formula & space group & system & theory & remark & result \\
\hline
Ba$_3$AsP$_2$ & R32 & absolute temperature 300 K & ML-r2SCAN+rVV10 & - & isotopically pure lattice thermal conductivity 1.77 W/(m K) \\
Sc$_2$C(0001)/CsGeI$_3$(11$\bar{2}$0) interface & - & - & ML-r2SCAN+rVV10 with HSE06 band edges & this method failed a lab check & electron barrier 0.62 eV \\
Ti$_6$GaSbO$_{16}$ & P4$_2$nm & - & ML-r2SCAN+U & without LO-TO splitting & highest zone-center phonon 839 cm⁻¹ \\
Al host with P solute at T = 900 K & - & - & ML-DFT-r2SCAN & - & free energy of segregation to grain boundaries -0.56 eV \\
KSbO3/LaScO3 on AgNbO3(001) & - & - & an ML model of a dielectric-dependent hybrid+SOC & this method failed a lab check & hole barrier from the first layer into the second -0.55 eV \\
Ga$_2$Pt$_5$Sc & P4/mmm & - & ML-DFT-r2SCAN & - & plasma frequency 3.89 eV \\
Cu23ZnP7PoS32 & P1 & - & ML-r2SCANh & - & predicted band gap 1.57 eV \\
crystalline V3Ir on amorphous HfSiO4 & - & - & ML-DFT-r2SCAN & a learned potential made the glass & unrelaxed work of separation 2.38 J/m² \\
largely disordered Zr$_3$Zn electrode on a-ZrO$_2$, with 7 O/nm² at the interface & - & - & ML-DFT-r2SCAN & a learned potential made the glass; this method failed a lab check & effective work function 3.58 eV \\
6H-SiC(000$\bar{1}$) covered by TiPt$_8$ & - & - & ML-DFT-r2SCAN & - & interface energy 0.10 J/m² \\
ordered In$_{0.5}$Ga$_{0.5}$P & R3m & substitutional O impurity at the P site & ML-DFT-HSE06 & further charges may be stable & transition level above valence band (0/-1) 1.28 eV \\
ML SnSe$_2$ contacted by NiSi$_2$(110) & - & - & ML-r2SCAN+rVV10 with HSE06 band edges & this method failed a lab check & electron barrier 0.12 eV \\